## Ag2BeSiSe2S2 [Fmm2]
ML-HSE06 results
optical permittivity ε_opt: 5.9

## orthorhombic Li3AsO4 [Pmn2_1]
ML-r²SCAN results
optical dielectric constant calculated with r2SCAN: 2.7

## orthorhombic Na2Nd2Ga2Te3Se4 [C222_1]
ML-r²SCAN results
optical dielectric constant calculated with r2SCAN: 7.1

## tetragonal ZnPt(CN)4 [P4_2/mcm]
ML-r²SCAN results
optical dielectric constant calculated with r2SCAN: 2.6

## monoclinic ZnAl2SiN4 [Cm]
ML-r²SCAN results
optical dielectric constant calculated with r2SCAN: 4.5

## rhombohedral Sr6MgZr(BO3)6 [R-3]
ML-r²SCAN results
optical permittivity ε_opt: 3.1

## monoclinic CaSi7P10 [Cm]
ML-HSE06 results
optical permittivity ε_opt: 10

## CoSc6AlO12 [R-3]
ML-r²SCAN results
optical permittivity ε_opt: 4.6

## monoclinic LiMoP4O12 [C2/c]
ML-r²SCAN+U and HSE06 results
optical permittivity ε_opt: 2.6

## tetragonal V6Ni5B14Br2O34 [P-42_1m]
ML-r²SCAN+U and HSE06 results
optical permittivity ε_opt: 3.6

## Ba2Al2Te5 [Pc]
ML-r²SCAN results
optical dielectric constant calculated with r2SCAN: 6.3

## tetragonal Ga2TeS4 [I4/m]
ML-r²SCAN results
optical dielectric constant calculated with r2SCAN: 7.3